Machine-learning estimates, not calculations

Q: What does surrogate r²SCAN+rVV10 give for tetragonal InGaAs2(100) [zincblende (110)] on top of orthorhombic Y3TaO7(100)?
A: The work of interfacial separation is 0.87 J/m².

Task: estimate the surrogate r²SCAN+rVV10 result for P63/mmc Zr(10-10) on P4/mmm MnPt(001).
Answer: work of interfacial separation 4.1 J/m²

Q: What does surrogate r²SCAN+rVV10 give for trigonal Ni2In3(01-11) on top of orthorhombic FeAl3Si2(001)?
A: The work of interfacial separation is 2.41 J/m².

Task: estimate the surrogate r²SCAN+rVV10 result for P63/mmc La(0001) on P21/m Ir4Si5(100).
Answer: work of interfacial separation 3.71 J/m²

Q: What does surrogate r²SCAN+rVV10 give for tetragonal Nb5Se4(110) on top of cubic ZrRu(110)?
A: The work of interfacial separation is 2.28 J/m².

Task: estimate the surrogate r²SCAN+rVV10 result for Cmc21 MoP2(010) on P-3m1 SrZn2P2(10-11) (remark: this method failed a lab check: work of separation).
Answer: work of interfacial separation 0.8 J/m²

Q: What does surrogate r²SCAN+rVV10 give for R-3c AlF3(11-20) on Pnma Sr3SiO(100)?
A: The work of interfacial separation is 0.8 J/m².

Q: What does surrogate r²SCAN+rVV10 give for cubic Pt(111) on top of cubic HoAs(100)?
A: The work of interfacial separation is 2.91 J/m².